{"compound": "amorphous SiO2–HfO2 dielectric stack incorporating a layer of Ca–Sm–O with cation fractions of 75% Ca and 25% Sm", "method": "ML-DFT (r2SCAN)", "remark": "a learned potential made the glass; this method failed a lab check; the HfO2 is largely crystalline", "Vt shift [V]": -0.793}
{"compound": "amorphous Hf48Te30Ti22 oxide", "method": "ML-r2SCAN+rVV10", "remark": "a learned potential made the glass", "density [g cm⁻³]": 6.86}
{"compound": "Ca4MgAl6F28", "space_group": "No. 20", "method": "ML-DFT (r2SCAN)", "remark": "without LO-TO splitting", "highest Γ-point phonon frequency [cm^-1]": 719}
{"compound": "junction between In0.75Ga0.25As0.5625P0.4375 and Ga0.1875In0.8125As, (001) orientation, at the in-plane lattice constant of GaSb", "method": "ML-HSE06+SOC", "remark": "this method failed a lab check", "conduction-band edge of the second layer above that of the first layer [eV]": -0.20}
{"compound": "Ni2GeFe", "space_group": "No. 11", "system": "Ge_Fe + Fe_Ge antisite pair, charge: 0", "method": "ML-DFT (r2SCAN)", "antisite pair formation energy (nearby sites) [eV]": 0.77}
{"compound": "Fm-3m SrTe(100) on I4/mmm Ca4As2O(001)", "method": "ML-r2SCAN+rVV10 with HSE06 band edges", "valence-band edge of the film above that of the substrate [eV]": -0.38}
{"compound": "antimony (Sb)", "space_group": "No. 64", "system": "isolated La impurity", "method": "ML-r2SCAN+rVV10", "ΔH_sol (elemental solute reference) [eV]": -1.78}
{"compound": "non-crystalline Si0.53La0.47O1.219N0.364", "method": "ML-hybrid DFT (HSE06)", "remark": "a learned potential made the glass", "predicted bandgap with tail states [eV]": 4.43}